Ba2CaYTe4 (P2/m) by ML-r²SCAN+rVV10 => absorptance averaged over the solar spectrum in the opaque limit 74.0 %
Ge4PtSc (F-43m) by ML-r²SCAN => absorptance averaged over the solar spectrum in the opaque limit 36.6 %
BaCaPd (P2_1/c) by ML-r²SCAN => absorptance averaged over the solar spectrum in the opaque limit 45.3 %
Ba2FIn2SbZn4 (Amm2) by ML-r²SCAN => absorptance averaged over the solar spectrum in the opaque limit 45.5 %
Ge3InPt4 (Pm) by ML-r²SCAN => absorptance averaged over the solar spectrum in the opaque limit 44.6 %
In3La12Sn (P4/mmm) by ML-r²SCAN => absorptance averaged over the solar spectrum in the opaque limit 34.5 %
GaNi4Y (F-43m) by ML-r²SCAN => absorptance averaged over the solar spectrum in the opaque limit 38.0 %
B6Pr2Re3 (C2/c) by ML-r²SCAN => absorptance averaged over the solar spectrum in the opaque limit 49.7 %
BeCaFe4La2O12 (P2_1/m) by ML-r²SCAN+U => absorptance averaged over the solar spectrum in the opaque limit 75.1 %
Al8LuNb2Pt10 (P4/mmm) by ML-r²SCAN => absorptance averaged over the solar spectrum in the opaque limit 37.3 %
ErNi3Pt2 (P6/mmm) by ML-r²SCAN => absorptance averaged over the solar spectrum in the opaque limit 34.8 %
Al3Cu8La (P3m1) by ML-r²SCAN => absorptance averaged over the solar spectrum in the opaque limit 31.7 %
Al7Ba2Sn (P-4m2) by ML-r²SCAN => absorptance averaged over the solar spectrum in the opaque limit 38.9 %
Ag3InLi (P2_1/m) by ML-r²SCAN => absorptance averaged over the solar spectrum in the opaque limit 21.0 %
AgGeNiSr (P4/nmm) by ML-r²SCAN => absorptance averaged over the solar spectrum in the opaque limit 39.5 %
BMn (Pnma) by ML-r²SCAN => absorptance averaged over the solar spectrum in the opaque limit 42.6 %